Properties predicted by machine learning for real and hypothetical materials (not calculations):

crystal, symmetry, case, theory, result
Zn₂CdMg₃As₄, "P4₂mc, no. 105", T/K = 300, ML-DFT (r2SCAN), κL (isotopically pure) 1.13 W m⁻¹ K⁻¹
HgCu₂SiTeS₃, "Cm, no. 8", T/K = 300, ML-DFT (r2SCAN), κL (isotopically pure) 1.05 W m⁻¹ K⁻¹
Mg10Zn3Hg2S15, I213, temperature: 300, ML-r²SCAN+rVV10, "average lattice thermal conductivity κL at 300 K without isotope scattering (Boltzmann transport equation, r2SCAN) 3.3 W m⁻¹ K⁻¹"
SiAs₂RuAu, "Pnna, no. 52", T/K = 300, ML-DFT (r2SCAN), κL (isotopically pure) 4.0 W m⁻¹ K⁻¹